Q: What does ML-r2SCAN+D3 give for amorphous As35Sb8Ge38S19 (remark: a learned potential made the glass)?
A: The formation energy is 0.00 eV/atom.

Task: estimate the ML-r2SCAN+rVV10 result for monoclinic ordered WTe$_{0.5}$Se$_{1.5}$ in #14 (remark: without LO-TO splitting).
Answer: highest zone-center phonon 298 cm⁻¹